# Approximate values from a learned model for known or invented materials (not simulated directly)

ML-r2SCAN+rVV10 run on AgCuGa₂Te₂Se₂ (C2), at T = 300 K finished: isotopically pure lattice thermal conductivity = 1.89 W/(m K)